At the ML-HSE level, Ba2V2O4(TeO3)3 (No. 2) shows an estimated band gap of 4.0 eV. According to ML-GW (G0W0 from r2SCAN), In7Ga24PO48 (Cm) has an estimated band gap of 2.3 eV. At the ML-HSE level, C16H12N6O2 (No. 14) shows an estimated band gap of 3.5 eV. According to ML-HSE, MgAuF6 (No. 46) has an estimated band gap of 2.5 eV. At the ML-HSE level, BaLa5Al3Si9ON20 (P1) shows an estimated band gap of 4.0 eV. At the ML-GW (G0W0 from r2SCAN) level, Li2Se (No. 12) shows an estimated band gap of 4.9 eV. According to ML-HSE, Rb2Li3I5 (No. 12) has an estimated band gap of 4.9 eV. According to ML-HSE, Sr4OSe3 (Pmm2) has an estimated band gap of 3.1 eV. According to ML-HSE, Cs3Y3PuO8 (R-3m) has an estimated band gap of 3.1 eV. According to ML-HSE, KCo2Se2 (No. 139) has an estimated band gap of 0.9 eV. According to an ML model of an optimally tuned hybrid with spin-orbit coupling, Ba4B11S20F (No. 36) has an estimated band gap of 4.2 eV. At the ML-HSE level, ReAl2Si (No. 136) shows an estimated band gap of 0.7 eV. According to ML-HSE, Sc3BiTa12O36 (No. 8) has an estimated band gap of 4.5 eV. At the ML-HSE level, TcO6 (Pnma) shows an estimated band gap of 2.8 eV. According to ML-HSE, Sc4GeTe3 (No. 65) has an estimated band gap of 0.0 eV. At the ML-HSE level, NaCuUSe3 (Cmcm) shows an estimated band gap of 1.9 eV. At the ML-HSE level, HfRh7Pt4 (P-1) shows an estimated band gap of 0.0 eV. At the ML-HSE level, Lu8Gd7GaO16(O2)8 (Cm) shows an estimated band gap of 5.4 eV. According to ML-HSE, Cu2Ta4O11 (No. 9) has an estimated band gap of 2.9 eV. At the ML-HSE level, Mg5Cu6Pd25S4 (No. 51) shows an estimated band gap of 0.0 eV. According to ML-HSE, Sc10CuBi5Te18Se5 (No. 2) has an estimated band gap of 1.0 eV. According to ML-G0W0 with spin-orbit coupling, Ag2HfI2Br4 (No. 13) has an estimated band gap of 3.6 eV. According to ML-HSE, Rb3YSb2O6 (No. 164) has an estimated band gap of 3.9 eV. At the ML-HSE level, Mg2Cu2Se3SO16 (No. 194) shows an estimated band gap of 2.9 eV.